crystal & method & remark & work of separation [J/m²] \\
\hline
Y$_2$SeO$_6$ bilayer & ML-r²SCAN+rVV10 & this method failed a lab check & 0.406 \\
SbPS$_4$ bilayer & ML-r²SCAN+rVV10 & this method failed a lab check & 0.243 \\
CuGaP$_2$Se$_6$ bilayer & ML-r²SCAN+rVV10 & this method failed a lab check & 0.279 \\
bilayer BaTa2F12 & ML-r²SCAN+rVV10 & this method failed a lab check & 0.299 \\
SbBr$_3$ bilayer & ML-r²SCAN+rVV10 & this method failed a lab check & 0.188 \\
bilayer CrAsS4 & ML-r²SCAN+rVV10 & this method failed a lab check & 0.263 \\
VMoS$_4$ bilayer & ML-r²SCAN+rVV10 & this method failed a lab check & 0.367 \\
TiNbS$_4$ bilayer & ML-r²SCAN+rVV10 & this method failed a lab check & 0.349 \\